Estimated by a model fitted to DFT

According to estimated HSE06 hybrid DFT, the La(Hf)–Nᵢ complex in monoclinic HfO₂ (P2₁/c, #14) (remark: shallow levels aren't counted) has a transition level ε(−2/−4) measured from the VBM of 3.92 eV.

According to ML-HSE06 hybrid DFT, Be on In's site next to interstitial F in bixbyite In2O3 (Ia-3) has a pair binding energy (neutral defects, positive means attraction) of 0.97 eV.

According to surrogate r2SCAN meta-GGA, Ta migration by the interstitial mechanism in TiO2 (P42/mnm) (rutile, charge +5) has a migration barrier of 1.34 eV.

At the ML-estimated HSE06 hybrid DFT level, the Hf(Si)–Zn(Si) complex in alpha-quartz SiO₂ (P3₂21, #154) (remark: shallow levels aren't counted) shows a transition level ε(0/−1) measured from the VBM of 2.35 eV.

According to ML-estimated HSE06 hybrid DFT, Sc on Si's site next to Zr on C's site in 4H-SiC (P63mc) has a pair binding energy (Sc(Si) (q = 0) + Zr(C) (q = +2) ⇌ (Sc(Si)–Zr(C)) (q = +2), positive means attraction) of 1.84 eV.

According to estimated r2SCAN meta-GGA, Ru migration by the interstitial mechanism in ZnO (P63mc) (wurtzite, charge +2) has a migration barrier of 1.53 eV.

At the ML-HSE06 hybrid DFT level, the Mo(Ga)–Sc(Ga) complex in wurtzite GaN (P6₃mc, #186) shows a pair binding energy (Fermi level at the valence band maximum, positive means attraction) of 0.04 eV.

According to ML-predicted HSE06 hybrid DFT, S on Si's site next to interstitial Li in diamond cubic Si (Fd-3m) has a pair binding energy (S(Si) (q = 0) + Liᵢ (q = +1) ⇌ (S(Si)–Liᵢ) (q = +1), positive means attraction) of 0.69 eV.

According to surrogate HSE06 hybrid DFT, the In(Zr)–Nᵢ complex in monoclinic ZrO₂ has a pair binding energy (neutral defects, positive means attraction) of 2.46 eV.

At the ML-estimated HSE06 hybrid DFT level, the Hf(La)–Ti(Al) complex in rhombohedral perovskite LaAlO₃ shows a pair binding energy (Hf(La) (q = 0) + Ti(Al) (q = 0) + e⁻ ⇌ (Hf(La)–Ti(Al)) (q = -1), positive means attraction) of 0.29 eV.

According to ML-HSE06 hybrid DFT, the Ge(Be)–Ti(Be) complex in wurtzite BeO (remark: shallow levels aren't counted) has a transition level ε(+3/+2) measured from the VBM of 3.69 eV.

According to ML-estimated HSE06 hybrid DFT, Hf interstitial migration in ZrSiO₄ (I4₁/amd, #141) (zircon-type, net charge +4) has a migration barrier of 1.18 eV.

According to estimated HSE06 hybrid DFT, the Cl(P)–Ga(P) complex in ZB InP has a pair binding energy (Cl(P) (q = +2) + Ga(P) (q = +1) ⇌ (Cl(P)–Ga(P)) (q = +3), positive means attraction) of -0.18 eV.

According to surrogate HSE06 hybrid DFT, the Cl(As)–Si(Ga) complex in zinc-blende GaAs (F4̄3m, #216) has a pair binding energy (Fermi level at the valence band maximum, positive means attraction) of -0.8 eV.

According to ML-estimated HSE06 hybrid DFT, Sb on Al's site next to a vacancy of N in wurtzite AlN (P63mc) has a pair binding energy (Sb(Al) (q = -1) + Vac(N) (q = -2) ⇌ (Sb(Al)–Vac(N)) (q = -3), positive means attraction) of 3.76 eV.

At the surrogate HSE06 hybrid DFT level, the Y(Zn)–Mnᵢ complex in zinc-blende ZnSe (remark: shallow levels aren't counted) shows a transition level ε(+1/0) measured from the VBM of 2.01 eV.

At the ML-estimated HSE06 hybrid DFT level, the Te(O)–Vac(N) complex in sinoite (Si₂N₂O) (remark: shallow levels aren't counted) shows a transition level ε(+3/+2) measured down from the CBM of 6.53 eV.

According to ML-predicted HSE06 hybrid DFT, Pt on C's site next to Sn on C's site in C (Fd-3m) (remark: shallow levels aren't counted) has a transition level ε(+2/+1) measured down from the CBM of 4.83 eV.

At the ML-HSE06 hybrid DFT level, the Na(Hf)–Sr(Hf) complex in ordered Hf₀.₅Zr₀.₅O₂ (Pc, #7) (ordered arrangement of the alloy atoms) shows a pair binding energy (neutral defects, positive means attraction) of 1.08 eV.

According to ML-estimated HSE06 hybrid DFT, the Ti(B)–Vac(B) complex in h-BN (P6₃/mmc, #194) has a pair binding energy (Ti(B) (q = +1) + Vac(B) (q = -1) ⇌ (Ti(B)–Vac(B)) (q = 0), positive means attraction) of 3.07 eV.

According to ML-HSE06 hybrid DFT, the Be(Hf)–Re(Si) complex in HfSiO₄ (I4₁/amd, #141) (remark: shallow levels aren't counted) has a transition level ε(0/−1) measured from the VBM of 3.47 eV.

At the surrogate HSE06 hybrid DFT level, the B(Mg)–Zn(Mg) complex in B1 MgO shows a pair binding energy (B(Mg) (q = +1) + Zn(Mg) (q = +1) ⇌ (B(Mg)–Zn(Mg)) (q = +2), positive means attraction) of 0.35 eV.

According to ML-HSE06 hybrid DFT, the Mg(Ge)–P(Ge) complex in hexagonal GeO₂ has a pair binding energy (Fermi level at the conduction band minimum, positive means attraction) of 1.65 eV.

At the ML-r2SCAN meta-GGA level, Mg migration by the vacancy mechanism in TiC (Fm-3m) (rock-salt, on Ti's site, paired with a vacancy of Ti) shows a migration barrier of 5.06 eV.

According to ML-predicted HSE06 hybrid DFT, a vacancy of Ce next to interstitial Cu in ceria (CeO2) (Fm-3m) has a pair binding energy (Vac(Ce) (q = -4) + Cuᵢ (q = +2) ⇌ (Vac(Ce)–Cuᵢ) (q = -2), positive means attraction) of 3.26 eV.

At the ML-HSE06 hybrid DFT level, the Ag(Sn)–W(Sn) complex in rutile SnO₂ (P4₂/mnm, #136) shows a pair binding energy (Ag(Sn) (q = 0) + W(Sn) (q = +2) ⇌ (Ag(Sn)–W(Sn)) (q = +2), positive means attraction) of 0.68 eV.

At the ML-HSE06 hybrid DFT level, the P(Si)–Zr(Si) complex in β-Si₃N₄ shows a pair binding energy (P(Si) (q = +1) + Zr(Si) (q = 0) ⇌ (P(Si)–Zr(Si)) (q = +1), positive means attraction) of 0.28 eV.

According to ML-estimated HSE06 hybrid DFT, the As(Si)–Naᵢ complex in zinc-blende Si₀.₅Ge₀.₅ (ordered arrangement of the alloy atoms) (remark: shallow levels aren't counted) has a transition level ε(+2/0) measured down from the CBM of 0.25 eV.

According to ML-HSE06 hybrid DFT, the Ga(Zn)–Ta(Zn) complex in InGaZnO₄ (P2/m, #10) (ordered arrangement of the alloy atoms) (remark: shallow levels aren't counted) has a transition level ε(+3/+2) measured from the VBM of 2.38 eV.

According to estimated HSE06 hybrid DFT, the Al(Ge)–K(Ge) complex in diamond-cubic Ge has a pair binding energy (neutral defects, positive means attraction) of 1.12 eV.

At the surrogate HSE06 hybrid DFT level, the Al(Zn)–Cᵢ complex in zinc-blende ZnS (F4̄3m, #216) shows a pair binding energy (Fermi level at the conduction band minimum, positive means attraction) of 1.6 eV.

According to surrogate r2SCAN meta-GGA, N migration by the interstitial mechanism in Al2O3 (R-3c) (corundum, charge -1) has a migration barrier of 1.94 eV.